a-Nb20.9Ti5.7Zr3.3O70.1 / ML-r2SCAN with HSE06's shift (remark: a learned potential made the glass; this method failed a lab check) / estimated Tauc band gap 4.1 eV
a-Nb14.5W12.3O73.2 / ML-r2SCAN with HSE06's shift (remark: a learned potential made the glass; this method failed a lab check) / estimated Tauc band gap 4.0 eV
amorphous Ti92Al8 oxide / ML-r2SCAN with HSE06's shift (remark: a learned potential made the glass; this method failed a lab check) / estimated Tauc band gap 4.0 eV
a-SiSbTeS (atomic ratio Si:Sb:Te:S = 22:23:42:13) / ML-r2SCAN with HSE06's shift (remark: a learned potential made the glass; this method failed a lab check) / estimated Tauc band gap 1.0 eV
a-P18.8B13.6O67.5 / ML-r2SCAN with HSE06's shift (remark: a learned potential made the glass; this method failed a lab check) / estimated Tauc band gap 7.6 eV
a-Al15.5W13.5Ca4.7O62.4N4 / ML-r2SCAN with HSE06's shift (remark: a learned potential made the glass; this method failed a lab check) / estimated Tauc band gap 4.2 eV
amorphous Ge28Al10Se29W33 / ML-r2SCAN with HSE06's shift (remark: a learned potential made the glass; this method failed a lab check) / estimated Tauc band gap 1.9 eV
a-Zr25.8Al9.1O65.2 / ML-r2SCAN with HSE06's shift (remark: a learned potential made the glass; this method failed a lab check) / estimated Tauc band gap 5.2 eV
amorphous Al39Ti31Hf30 oxide / ML-r2SCAN with HSE06's shift (remark: a learned potential made the glass; this method failed a lab check) / estimated Tauc band gap 4.3 eV
amorphous InSnWGaOx (In:Sn:W:Ga = 44:23:17:16) / ML-r2SCAN with HSE06's shift (remark: a learned potential made the glass; this method failed a lab check) / estimated Tauc band gap 3.3 eV
a-AsTeSe (atomic ratio As:Te:Se = 13:54:33) / ML-r2SCAN with HSE06's shift (remark: a learned potential made the glass; this method failed a lab check) / estimated Tauc band gap 0.7 eV
a-Y32.6Ba9.2O58.2 / ML-r2SCAN with HSE06's shift (remark: a learned potential made the glass; this method failed a lab check) / estimated Tauc band gap 4.8 eV
amorphous Si67Al19Y14 oxynitride with 36% N / ML-r2SCAN with HSE06's shift (remark: a learned potential made the glass; this method failed a lab check) / estimated Tauc band gap 5.0 eV
a-Bi29.4Pb10.7Zn2.6O57.4 / ML-r2SCAN with HSE06's shift (remark: a learned potential made the glass; this method failed a lab check) / estimated Tauc band gap 2.9 eV
a-Zr23.4Ga7.1Ta3.4O66 / ML-r2SCAN with HSE06's shift (remark: a learned potential made the glass; this method failed a lab check) / estimated Tauc band gap 5.0 eV
a-HfTeSe (atomic ratio Hf:Te:Se = 6:50:44) / ML-r2SCAN with HSE06's shift (remark: a learned potential made the glass; this method failed a lab check) / estimated Tauc band gap 0.8 eV